Approximate values from a learned model:

We ran ML-r2SCAN+rVV10 on rhombohedral MgTiO$_3$(0001) on SnSe(010) (Cmcm) and found that its shortest distance across the interface is 2.61 Å.
When CaAlSnRuPt$_4$ [P4mm] is calculated with ML-DFT-r2SCAN, the maximum ρλ over the transport axes is 25.6 ×10⁻¹⁶ Ω m².
We ran ML-DFT-r2SCAN on MnH6C2P2O6 [P-1] and found that its atomization energy per atom is 4.58 eV/atom.
When AgZr4As8 [F-43m] is calculated with ML-DFT-r2SCAN, the ε$_2$^inter(0.5 eV) is 32.4.
When Mg4Ge9B3Mo2 [P6/mmm] is calculated with ML-DFT-r2SCAN, the density of states at the Fermi level is 0.209 per eV per atom.
We ran ML-r2SCAN shifted to the HSE06 gap on MgTi(PO$_4$)$_2$ [P$\bar{3}$m1] and found that its predicted absorption threshold measured from the band-gap energy is 0.203 eV.
We ran ML-r2SCAN + spin-orbit coupling on CsLuCaF$_6$ [P2$_1$/m] and found that its k-linear spin-splitting coefficient of the valence band is 0.0000 eV Å.
We ran ML-DFT-r2SCAN on iron lead nitride (Fe2PbN2) [I4/mmm, #139] and found that its E(lowest non-FM order) − E(FM) is -168 meV per magnetic atom.
We ran ML-r2SCAN+rVV10 with HSE06 band edges on the skutterudite IrAs$_3$(110)/tetragonal Bi$_2$O$_2$Se(112) interface and found that its conduction-band offset (IrAs$_3$ minus Bi$_2$O$_2$Se) is 1.29 eV.
We ran ML-DFT-r2SCAN on Ta$_2$NbMn [Fm$\bar{3}$m] and found that its total solar absorptance of an opaque surface is 36.0 %.
We ran ML-DFT-HSE06 on O$_6$H$_4$LiSe$_5$ [P$\bar{1}$] and found that its predicted minimum vertical gap between the valence and conduction bands is 2.16 eV.
When La$_2$Mg$_3$Ni$_3$Au$_4$ [C2/c] is calculated with ML-DFT-r2SCAN, the C$_{11}$ is 140 GPa.
We ran ML-DFT-r2SCAN on HfZrAl2 [P4/mmm] and found that its C$_{44}$ is 102.7 GPa.
We ran ML-r2SCAN+rVV10 on Sc$_{12}$In$_3$Sb$_2$AsSe$_{15}$ [C2/m] and found that its small-sphere absorption in water over the 400–700 nm range is 8.61 μm²/μm³.
When CdIn$_4$As$_4$Se [R3m] is calculated with ML-HSE06 + spin-orbit coupling, the DOS effective mass m$_d$* of the conduction band is 0.048 m₀.
We ran ML-DFT-r2SCAN on MgAgZn$_2$ [P4/mmm] and found that its ρλ along the most favorable axis is 8.8 ×10⁻¹⁶ Ω m².